Properties predicted by machine learning for real and hypothetical materials (not simulated directly):

Within ML-r2SCAN shifted to the HSE06 gap, BaSm$_{2}$Si$_{2}$GeO$_{10}$ (space group C2/c) is found to have a Δn(589 nm) of 0.030.
Zn$_{3}$O$_{2}$At$_{2}$ (space group C2/m) was studied in ML-r2SCAN+rVV10 shifted to the HSE06 gap, where its Δn(589 nm) equals 0.26.